Calculated results with some random noise added

{"compound": "α-Al2O3", "space_group": "R-3c", "system": "Ga on Al's site next to N on O's site", "method": "approximate HSE06", "remark": "Ga_Al–N_O(+4) may not be converged", "transition level ε(+4/+3) measured from the VBM [eV]": 0.06}
{"compound": "monoclinic hafnium oxide", "space_group": "P2_1/c, No. 14", "system": "complex of a substitutional sulfur impurity at the oxygen site and a fluorine interstitial defect", "method": "approximate HSE06", "remark": "S_O–F_i(+6) can rearrange into a lower defect; S_O–F_i(+6) may not be converged; S_O–F_i(+5) can rearrange into a lower defect; the host may rearrange around S_O–F_i(+5); S_O–F_i(+5) may not be converged; S_O–F_i can rearrange into a lower defect", "transition level ε(+6/+5) measured from the VBM [eV]": 0.13}
{"compound": "A-type lanthanum oxide", "system": "complex of a substitutional silicon impurity at the lanthanum site and a substitutional zirconium impurity at the lanthanum site", "method": "approximate HSE06", "remark": "the host may rearrange around Si_La–Zr_La(0); the host may rearrange around Si_La–Zr_La(-2)", "transition level ε(0/−2) measured from the VBM [eV]": 4.71}